Formula, Symmetry, Method, Remark, Result
Na₃BP₂, P2₁/c, ML-r²SCAN, -, static dielectric constant 9.2
Fe₄SnSe₇, Pc, ML-r²SCAN+rVV10, -, hole mass 4.0 m_e
P63/mmc MoTe2(0001) on Ia-3 Sc2O3(100), -, ML-r²SCAN+rVV10 with HSE06 band edges, -, valence offset (film less substrate) 1.92 eV
"HfSiS(001)/ScVO₄(110) interface, coincidence cell 2", -, ML-r²SCAN+rVV10, this method failed a lab check, work of separation 0.36 J/m²
GeSbTe3, R-3, ML-r²SCAN+rVV10, -, predicted band gap 0.40 eV
"CuS2 on Si(001), with segregated Sb", -, ML-r²SCAN with HSE06 band edges, this method failed a lab check, electron barrier 0.11 eV
"film of PtTc on amorphous Al₂O₃, interfacial oxygen 2 nm⁻²", -, ML-r²SCAN, a learned potential made the glass, unrelaxed work of separation 1.90 J/m²
non-crystalline GaSiSbTeS (atomic ratio Ga:Si:Sb:Te:S = 19:26:8:24:23), -, ML-r²SCAN+D3, a learned potential made the glass, formation energy -0.24 eV/atom